Formula & Functional & Remark & Electron barrier [eV] \\
\hline
Ni4B3/AlGaN2(0001) Schottky junction & ML-r²SCAN with HSE06 band edges & this method failed a lab check & 2.16 \\
AuIn2/GaP(100) Schottky junction & ML-r²SCAN with HSE06 band edges & this method failed a lab check & 1.42 \\
WGe2/AlN(0001) Schottky junction & ML-r²SCAN with HSE06 band edges & this method failed a lab check & 2.71 \\
WB2/Si(110) Schottky junction & ML-r²SCAN with HSE06 band edges & this method failed a lab check & 0.50 \\
Zr5Ge3 on InP(001) & ML-r²SCAN with HSE06 band edges & this method failed a lab check & 0.39 \\
VPt/Ge(111) Schottky junction & ML-r²SCAN with HSE06 band edges & this method failed a lab check & 0.66 \\
ScGa3/AlN(000-1) Schottky junction & ML-r²SCAN with HSE06 band edges & this method failed a lab check & 2.22 \\
ScCu/diamond(110) Schottky junction & ML-r²SCAN with HSE06 band edges & this method failed a lab check & 4.38 \\
RuGa/c-BN(001) Schottky junction & ML-r²SCAN with HSE06 band edges & this method failed a lab check & 3.46 \\
CoGa on diamond(110) & ML-r²SCAN with HSE06 band edges & this method failed a lab check & 4.19 \\
La/AlGaAs2(110) Schottky junction & ML-r²SCAN with HSE06 band edges & this method failed a lab check & 0.73 \\
MgLa/AlGaN2(10-10) Schottky junction & ML-r²SCAN with HSE06 band edges & this method failed a lab check & 1.75 \\
ZrCu5/β-Ga2O3(010) Schottky junction & ML-r²SCAN with HSE06 band edges & this method failed a lab check & 0.26 \\
TaNi2/CdS(0001) Schottky junction & ML-r²SCAN with HSE06 band edges & this method failed a lab check & -0.06 \\
YB12/Si(100) Schottky junction, with segregated B & ML-r²SCAN with HSE06 band edges & this method failed a lab check & 0.48 \\
Nb4N5/4H-SiC(0001) Schottky junction & ML-r²SCAN with HSE06 band edges & this method failed a lab check & 1.29 \\